crystal	space group	system	method	surface energy per unit area [J/m²]
Ba2YWO5N	I4mm	(211) surface	ML-r2SCAN	1.11
cubic Fe3P (triiron phosphide)	#221	(111) slab	ML-r2SCAN	1.69